1. Ag1 Mn2 Se8 Ti2 in C2/m: ML-r²SCAN energy advantage of parallel spin alignment over the best alternative arrangement 6 meV per magnetic atom